Surrogate-model predictions

Task: estimate the ML-predicted HSE06 result for silver replacing a silicon atom next to a beryllium interstitial in 4H-SiC [P63mc].
Answer: binding energy (attraction positive) for Ag_Si(-2) + Be_i(+2) → Ag_Si–Be_i(0) 3.27 eV

Q: What does ML-HSE06 give for a complex of an Al_Ge substitution and C substituting for Ge in α-quartz GeO2?
A: The pair binding energy (Al_Ge(-1) + C_Ge(0) → Al_Ge–C_Ge(-1)) is 0.21 eV.

Task: estimate the estimated HSE06 result for phosphorus substituting for carbon next to an extra, interstitial manganese atom in diamond (remark: shallow levels aren't counted).
Answer: transition level above valence band (+3/+2) 0.85 eV

Q: What does ML-predicted HSE06 give for the interstitial Ta atom, q = +3 in ZrO2 [P21/c] (monoclinic)?
A: The activation energy for migration is 2.4 eV.

Task: estimate the surrogate HSE06 result for the 1NN complex of a single Li atom replacing In with the V_P defect in zinc-blende InP.
Answer: complex binding energy with E_F at mid-gap 1.45 eV

Q: What does ML-estimated HSE06 give for the Ba_Ga-Te_As pair in zinc-blende GaAs?
A: The equilibrium binding energy at the conduction band's bottom is 0.45 eV.

Q: What does surrogate HSE06 give for Sn on Ga's site next to interstitial Ga in monoclinic Ga2O3?
A: The energy released by the reaction Sn_Ga(+1) + Ga_i(+1) + 2 e⁻ → Sn_Ga–Ga_i(0) is -0.23 eV.

Q: What does estimated hybrid DFT (HSE06) give for nitrogen in an interstitial position adjacent to vanadium in an interstitial position in ZrSiO4 [I41/amd] (remark: shallow levels aren't counted)?
A: The transition level above valence band (+5/+4) is 0.85 eV.

Q: What does estimated r2SCAN give for Sc interstitial with charge +3 in Al2O3 (corundum)?
A: The migration energy is 3.59 eV.

Task: estimate the surrogate r2SCAN result for vacancy-mediated Fe_Si (V_Si partner) [+1] in Si (diamond-cubic).
Answer: migration barrier 1.36 eV

Q: What does ML-predicted HSE06 give for a complex of interstitial Cu and the Be-on-B substitution at nearest-neighbour separation in cubic BN (remark: shallow levels aren't counted)?
A: The +1/0 thermodynamic level below the CBM is 3.82 eV.

Q: What does ML-predicted HSE06 give for interstitial chromium beside substitutional oxygen on the nitrogen sublattice in wurtzite GaN (remark: shallow levels aren't counted)?
A: The transition level for +2/+1 relative to the VBM is 1.93 eV.

Q: What does ML-estimated HSE06 give for a vacancy of Si next to interstitial Fe in α-quartz SiO2 [P3221]?
A: The binding energy (positive if they attract) (v_Si(-2) + Fe_i(0) → v_Si–Fe_i(-2)) is 5.28 eV.

Q: What does ML-predicted HSE06 give for F at an interstitial site adjacent to Al occupying one Hf site in HfO2 [Pca21]?
A: The binding energy of the pair in charge state 0 is 1.5 eV.

Task: estimate the ML-estimated HSE06 result for the Mg_Ga-Te_Sb pair in zinc-blende GaSb.
Answer: complex binding energy with E_F at the valence band's top 0.53 eV

Q: What does estimated HSE06 give for the -1 state of interstitially diffusing P in bixbyite In2O3?
A: The kinetic barrier to long-range diffusion is 1.64 eV.